Values estimated by a neural network for known or invented materials:

With ML-r2SCAN, we obtain for (BaO)0.78(In2O3)0.22 glass (remark: a learned potential made the glass) an ε(0) of 16.